Calculated results with some random noise added

## CuAu-I ordered InGaAs2 [P-4m2], Be on Ga's site next to a vacancy of In, an ordered alloy
approximate HSE06 hybrid DFT results
remark: Be_Ga–v_In(-3) can rearrange into a lower defect; Be_Ga–v_In can rearrange into a lower defect; at or just beyond a band edge in HSE06
transition level ε(-2/-3) measured down from the CBM: 0.37 eV